Machine-learning estimates, not calculations

compound & functional & ideal work of separation (W$_{sep}$) [J m-2] \\
\hline
cubic ScPd$_3$ (111) with a cubic V$_3$Sb (100) overlayer & surrogate r²SCAN+rVV10 & 3.22 \\
cubic strontium zirconate (100) with a hexagonal indium nitride (11-20) overlayer & surrogate r²SCAN+rVV10 & 2.35 \\
orthorhombic zirconium digermanide (021) with a cubic tantalum carbide (100) overlayer & surrogate r²SCAN+rVV10 & 1.47 \\
tetragonal HfSiS (001) with a tungsten (110) (Im-3m) overlayer & surrogate r²SCAN+rVV10 & 2.1 \\